# Machine-learning estimates for possibly hypothetical materials

Formula  Space group  Functional  Result
tin titanium nitride (SnTiN2)  #123  ML-DFT (r2SCAN)  average linear thermal expansivity at T = 300 K 16 ppm/K
Sc16Ti7Zn7CrFeO8  #5  ML-DFT (r2SCAN)  average linear thermal expansivity at T = 300 K 10 ppm/K
lutetium magnesium zinc sulfide (LuMg2Zn8S12)  #227  ML-DFT (r2SCAN)  average linear thermal expansivity at T = 300 K 10 ppm/K
cerium hafnium oxide (CeHf7O16)  #1  ML-r²SCAN, quasi-harmonic to first order  r2SCAN-calculated average linear thermal expansivity at T = 300 K 7 ppm/K